Estimates, from a fitted model

Table. ML-estimated elastic constant c11 [GPa].
LaMn0.92Cd0.08O3.15, 220
Sn5Zn8 (I-43m, #217), 90
Al2H7K, 39
Cl2Na2O9Tl2, 50
LaSb3, 90
Nb5P3 (P63/mcm, #193), 360
TaTiV, 180
B0.96Ga0.04As, 260
Ti0.82Mo0.18, 180
Mg0.5Mn0.5O, 260
Al2As3La, 120
Cd2Si, 110
Br0.2Ne0.8, 5.6
ErF4Rb, 90
KNiBr3, 35
Rh0.04Hf0.96C0.982, 504
HoNi2Si2N, 280
CrGe2, 210
Mg0.23Nb0.77PbO3, 150
Ge7Pt3, 210
Al0.8La1.264Gd5.056W0.88, 76
SmW, 140
F5NiTl3, 60
CaGa3, 90
Mn0.98Mg0.01Ca0.01C0.7N0.3O3 (R-3c, #167), 150
Bi3Cl19CsNa3Rb6, 34
OTm, 330
F2, 6.3
Ni0.99Au0.01, 260
MoNbTi, 260
Cl3KZn, 31
Br6K2S, 23